At the ML-r2SCAN+U level, monoclinic SbZnO(PO4) (P21/c) (at T = 300 K) shows a constant-volume heat capacity of 2.22 MJ/(m³ K). According to ML-DFT (r2SCAN), orthorhombic ZnPbS2F12 (I212121) (at T = 300 K) has a constant-volume heat capacity of 2.33 MJ/(m³ K). At the ML-r2SCAN+U level, orthorhombic FeMo2Br2F8 (Pcca) (at T = 300 K) shows a constant-volume heat capacity of 2.00 MJ/(m³ K). According to ML-DFT (r2SCAN), cubic Er3Au3Sb4 (I-43d) (at T = 300 K) has a constant-volume heat capacity of 1.70 MJ/(m³ K). According to ML-DFT (r2SCAN), trigonal Al2Ga2Sb2S9 (P-3c1) (at T = 300 K) has a constant-volume heat capacity of 1.67 MJ/(m³ K). According to ML-r2SCAN+rVV10, orthorhombic TaIrS4 (Pmn21) (at T = 300 K) has a constant-volume heat capacity of 1.87 MJ/(m³ K). According to ML-r2SCAN+rVV10, tetragonal InCrTe2 (I4/mcm) (at T = 300 K) has a constant-volume heat capacity of 1.39 MJ/(m³ K). At the ML-r2SCAN+U level, orthorhombic FeNiMoWO8 (Pnma) (at T = 300 K) shows a constant-volume heat capacity of 2.72 MJ/(m³ K). At the ML-r2SCAN+U level, CoSiO3 (C2/c) (at 300 K) shows a constant-volume heat capacity of 2.62 MJ/(m³ K). According to ML-DFT (r2SCAN), SrAgYSe3 (P21/m) (at 300 K) has a constant-volume heat capacity of 1.53 MJ/(m³ K). At the ML-DFT (r2SCAN) level, monoclinic Cs3AlO3 (C2/m) (at T = 300 K) shows a constant-volume heat capacity of 1.53 MJ/(m³ K). According to ML-r2SCAN+U, VScF6 (R-3) (at 300 K) has a constant-volume heat capacity of 2.44 MJ/(m³ K). According to ML-r2SCAN+rVV10, orthorhombic MgIn3SnP5 (C2221) (at T = 300 K) has a constant-volume heat capacity of 1.49 MJ/(m³ K). According to ML-DFT (r2SCAN), HoPS4 (I41/acd) (at 300 K) has a constant-volume heat capacity of 1.60 MJ/(m³ K). At the ML-r2SCAN+rVV10 level, tetragonal ordered Ga0.5Al0.5Se (I4/mcm) (at T = 300 K) shows a constant-volume heat capacity of 1.60 MJ/(m³ K). According to ML-r2SCAN+U, MnTaAlO6 (C2/c) (at 300 K) has a constant-volume heat capacity of 2.96 MJ/(m³ K). According to ML-r2SCAN+rVV10, tetragonal Zn22Co3Cu2GeTeSe27 (I-4) (at T = 300 K) has a constant-volume heat capacity of 1.78 MJ/(m³ K). At the ML-r2SCAN+rVV10 level, triclinic Rb4Re6GeBiS17 (P-1) (at T = 300 K) shows a constant-volume heat capacity of 1.51 MJ/(m³ K). At the ML-r2SCAN+U level, orthorhombic TcFe3O5 (Cmcm) (at T = 300 K) shows a constant-volume heat capacity of 3.15 MJ/(m³ K). According to ML-DFT (r2SCAN), monoclinic PrLa3S6 (P21/m) (at T = 300 K) has a constant-volume heat capacity of 1.47 MJ/(m³ K). At the ML-r2SCAN+U level, monoclinic Ca2Ni3O8 (C2/m) (at T = 300 K) shows a constant-volume heat capacity of 2.67 MJ/(m³ K). According to ML-r2SCAN+rVV10, monoclinic Sr3Bi2O6 (C2/m) (at T = 300 K) has a constant-volume heat capacity of 1.98 MJ/(m³ K). According to ML-DFT (r2SCAN), cubic MnZnCr4S8 (F-43m) (at T = 300 K) has a constant-volume heat capacity of 2.01 MJ/(m³ K). At the ML-DFT (r2SCAN) level, trigonal Mn2W(CN)6 (P-31m) (at T = 300 K) shows a constant-volume heat capacity of 1.96 MJ/(m³ K).